# Values estimated by a neural network for known or invented materials (not calculations)

When HfV3B4 (Pmm2, No. 25) is calculated with ML-r2SCAN, the spin polarisation at Fermi level is 2 %.